Approximate values: calculated results with some random noise added.

Checked the approximate DFT-r2SCAN segregation energy E_seg from the AlAs interior for Be substituting for Al or Ga at the AlAs/GaAs(001) interface (1.56 x 10^14 cm^-2) and got about -0.27 eV.
The approximate DFT-HSE06 result for the segregation energy E_seg from the Si₀.₂₅Ge₀.₇₅ interior of antimony replacing germanium or silicon at the interface between the Ge layer and the Si₀.₂₅Ge₀.₇₅(001) substrate (1.59 x 10^14 cm^-2) (remark: the alloy is an ordered stand-in) is about 0.03 eV.
Based on approximate DFT-r2SCAN, the segregation energy E_seg from the In₀.₅Ga₀.₅As interior for Cd substituting for Al, Ga or In at the In₀.₅Al₀.₅As/In₀.₅Ga₀.₅As(001) interface (1.44 x 10^14 cm^-2) is estimated at 0.08 eV.
The approximate DFT-r2SCAN segregation energy E_seg from the GaN interior for substitutional O on the N site at the In₀.₂₅Ga₀.₇₅N/GaN(0001) interface (2.85 x 10^14 cm^-2) is about -0.5 eV.
For Sn substituting for Ga or In at the In₀.₅Ga₀.₅P/GaAs(001) interface (1.56 x 10^14 cm^-2), the segregation energy E_seg from the In₀.₅Ga₀.₅P interior expected from approximate DFT-r2SCAN is -0.14 eV.
For the segregation energy E_seg from the In₀.₅Al₀.₅P interior for Mg in place of Al, Ga or In at the interface of In0.5Al0.5P on In0.5Ga0.5P(001) (0.78×10¹⁴ per cm²), the approximate DFT-r2SCAN value is -0.2 eV.
Turning to N in place of Ge or Si at the interface of Ge on Si(111) (1.95×10¹⁴ per cm²) (remark: another sort of site lies lower), the approximate DFT-r2SCAN segregation energy from bulk Si amounts to -0.07 eV.
In this work, the segregation energy E_seg from the Si₀.₇₅Ge₀.₂₅ interior for Br as an interstitial at the interface of Si on Si0.75Ge0.25(001) (1.66×10¹⁴ per cm²) (remark: the alloy is an ordered stand-in) at the approximate DFT-r2SCAN level is about 0.0 eV.
Applied to interstitial copper at the interface of GaP grown on (001)-oriented silicon (1.69 x 10^14 cm^-2), approximate DFT-HSE06 gives the segregation energy from bulk Si as -0.01 eV.
The table lists the approximate DFT-r2SCAN segregation energy E_seg from the Si₀.₇₅Ge₀.₂₅ interior for a substitutional Sn impurity (Ge or Si site) at the Si₀.₇₅Ge₀.₂₅-on-Si(001) interface (0.42 x 10^14 cm^-2) (remark: the alloy is an ordered stand-in) as about -0.05 eV.
We consider interstitial bromine at the interface of GaAs grown on (110)-oriented germanium (1.46 x 10^14 cm^-2) (remark: another sort of site lies lower), for which the approximate DFT-HSE06 segregation energy from bulk Ge is about -0.30 eV.
Next is lead replacing germanium or silicon at the interface between the Ge layer and the Si₀.₂₅Ge₀.₇₅(001) substrate (1.59 x 10^14 cm^-2) (remark: the alloy is an ordered stand-in), where approximate DFT-HSE06 puts the segregation energy E_seg from the Si₀.₂₅Ge₀.₇₅ interior at 0.1 eV.
